Estimated by a model fitted to DFT

Q: What does ML-r²SCAN+rVV10 give for Mo₃Al₂C(110) (P4₁32) deposited on KI(110) (Fm3̄m) (remark: this method failed a lab check: work of separation)?
A: The work of separation is 0.73 J/m².

Task: estimate the ML-r²SCAN+rVV10 result for Zn₂SnO₄(001) (Imma) [spinel (100)] deposited on SrSe(100) (Fm3̄m).
Answer: work of separation 1.13 J/m²

Q: What does ML-r²SCAN+rVV10 give for TiB(210) (Pnma) deposited on Cs₂HgO₂(001) (I4/mmm) (remark: this method failed a lab check: work of separation)?
A: The work of separation is 1.25 J/m².

Task: estimate the ML-r²SCAN+rVV10 result for Nb₂AlC(0001) (P6₃/mmc) deposited on RbTmS₂(0001) (R3̄m) (remark: this method failed a lab check: work of separation).
Answer: work of separation 0.45 J/m²

Q: What does ML-r²SCAN+rVV10 give for P63/mmc Re(0001) on Fddd Sc2Te3(001) (remark: this method failed a lab check: work of separation)?
A: The work of separation is 1.54 J/m².

Q: What does ML-r²SCAN+rVV10 give for Pm-3m CoAl(100) on P42/mnm MgF2(110) (remark: this method failed a lab check: work of separation)?
A: The work of separation is 1.09 J/m².

Task: estimate the ML-r²SCAN+rVV10 result for MgAu(111) (Pm3̄m) deposited on Cd(0001) (P6₃/mmc).
Answer: work of separation 1.49 J/m²

Task: estimate the ML-r²SCAN+rVV10 result for ErMg(110) (Pm3̄m) deposited on BaAu₂P₄(001) (Fddd) (remark: this method failed a lab check: work of separation).
Answer: work of separation 2.62 J/m²

Task: estimate the ML-r²SCAN+rVV10 result for Fe(110) (Im3̄m) deposited on RuO₂(100) (P4₂/mnm).
Answer: work of separation 3.78 J/m²

Task: estimate the ML-r²SCAN+rVV10 result for Pm-3m VTc(111) on P21/c Ba2Bi2O5(10-1) (remark: this method failed a lab check: work of separation).
Answer: work of separation 2.74 J/m²

Q: What does ML-r²SCAN+rVV10 give for Fd-3m C(111) on P63/m Sr3GaN3(0001)?
A: The work of separation is 2.4 J/m².

Q: What does ML-r²SCAN+rVV10 give for Y₂BiO₂(103) (I4/mmm) deposited on Te(101̄0) (P3₁21) (remark: this method failed a lab check: work of separation)?
A: The work of separation is 0.69 J/m².

Task: estimate the ML-r²SCAN+rVV10 result for V₂C(110) (Pbcn) deposited on V(100) (Im3̄m).
Answer: work of separation 4.86 J/m²

Task: estimate the ML-r²SCAN+rVV10 result for W(110) (Im3̄m) deposited on CoGa(111) (Pm3̄m).
Answer: work of separation 4.95 J/m²

Task: estimate the ML-r²SCAN+rVV10 result for Cmcm Zr3AlN(001) on Pm-3m Ti3AlN(110).
Answer: work of separation 3.71 J/m²

Task: estimate the ML-r²SCAN+rVV10 result for Cs₂ZrCl₆(111) (Fm3̄m) deposited on InSiTe₃(0001) (P3̄1m).
Answer: work of separation 0.24 J/m²